Si(110) contacted by AuCu3 | ML-DFT-r2SCAN | interface energy per unit area 0.75 J/m^2